# Approximate values from a learned model for known or invented materials

| Formula | Symmetry | System | Functional | Remark | Result |
|---|---|---|---|---|---|
| melt-quenched amorphous GeO₂-HfO₂-SiO₂ (22 mol% HfO₂ and 15 mol% SiO₂, balance GeO₂) | - | - | ML-r2SCAN with HSE06's shift | a learned potential made the glass; this method failed a lab check | estimated optical band gap (Tauc) 5.1 eV |
| Ag(001) coating on LiTaO₃(112̄0) | - | - | ML-r2SCAN+rVV10 with HSE06 band edges | - | electron barrier height 1.1 eV |
| Cu₃Ge(001) (Pmmn) on top of In₂S₃(001) (I4₁/amd) | - | - | ML-r2SCAN+rVV10 with HSE06 band edges | this method failed a lab check | electron barrier height 0.0 eV |
| K4BaU3N8 | R-3m | - | ML-r2SCAN | - | conduction-band effective mass 5 m_0 |
| RbHf₇N₈ (rubidium hafnium nitride) | R3̄m | (0001) facet | ML-PBEsol | - | surface energy 0.3 J m-2 |
| Ca₄V₉IrO₂₇ (calcium vanadium iridium oxide) | P1̄ | - | ML-PBEsol+U | - | high-frequency relative permittivity 5.8 |
| V(110) coating on Si₂N₂O(010) | - | - | ML-r2SCAN+rVV10 with HSE06 band edges | - | electron barrier height 3.6 eV |
| crystalline Ta₃NbC₄/HfSiO₄ interface | - | - | ML-r2SCAN | a learned potential made the glass; this method failed a lab check | eWF 4.3 eV |
| melt-quenched amorphous Si₀.₉₆Sr₀.₀₄O₁.₇₃N₀.₁₅ | - | - | ML-r2SCAN | a learned potential made the glass | energy of formation per atom -2.7 eV/atom |
| In0.625Ga0.375As/Hg0.3125Zn0.6875Se on Hg0.3125Zn0.6875Se(110) | - | - | ML-HSE06 with spin–orbit coupling | this method failed a lab check | band offset CBM(Hg₀.₃₁₂₅Zn₀.₆₈₇₅Se) − CBM(In₀.₆₂₅Ga₀.₃₇₅As) 0.0 eV |
| TiMnB₂ (titanium manganese boride) | Pnma | - | ML-r2SCAN | without LO-TO splitting | highest Γ-point phonon frequency 791 cm-1 |
| melt-quenched amorphous As₄₉Se₄₂Mg₉ | - | - | ML-r2SCAN with HSE06's shift | a learned potential made the glass; this method failed a lab check | estimated optical band gap (Tauc) 1.5 eV |